Predictions of a model fitted to DFT (not calculations).

Cmc21 BaZnF4(010) on P-4m2 AlInSb2(112) [zincblende (110)] by ML-r2SCAN+rVV10 with HSE06 band edges → band offset VBM(BaZnF4) − VBM(AlInSb2) -5.51 eV
TiSi2(010) [Cmcm] on top of V2AlC(0001) [P6_3/mmc] by ML-r2SCAN+rVV10 (remark: this method failed a lab check) → work of separation (WoS) 5.28 J/m^2
Tl(0001)/CaF2(111) stack by ML-r2SCAN+rVV10 (remark: this method failed a lab check) → interfacial cleavage energy 0.28 J/m^2
Cd3SiO5 (space group P4/nmm), C on O's site by ML-DFT-HSE06 (remark: further charges may be stable) → donor level (+1/0) above Ev 2.04 eV